Surrogate-model predictions for materials that may not exist

[ML-HSE] K9Rb6Na5O10 (Fddd): electronic permittivity = 2.77